# Predictions of a model fitted to DFT for possibly hypothetical materials (not simulated directly)

When Ca₂InAlO₅ (space group #36) is calculated with ML-r²SCAN, the high-frequency dielectric constant is 3.59.

When Sc₄CoCr₃O₁₂ (space group #2) is calculated with ML-HSE, the high-frequency dielectric constant is 5.07.

When Gd6Al2V2Zn3O18 (space group P-1) is calculated with ML-HSE, the high-frequency dielectric constant is 4.23.

We ran ML-HSE on Pb₃O₂(SO₃) (space group #36) and found that its high-frequency dielectric constant is 4.47.